Compound, Space group, System, Functional, Remark, Result
KNa5AlAs3, P-1, -, ML-DFT (r2SCAN), -, static dielectric constant ε0 13.9
ZnScInTiO6, P-1, -, ML-DFT (r2SCAN), -, shear modulus 61 GPa
Y2W2O9, P-1, -, ML-DFT (r2SCAN), without LO-TO splitting, ω_max(Γ) 928 1/cm
cubic pyrochlore Tm2Ge2O7, -, "thulium vacancy (V(Tm)) diffusion, ion charge: 1, path: the easiest", ML-r²SCAN on a learned potential's paths, -, activation energy for migration 2.87 eV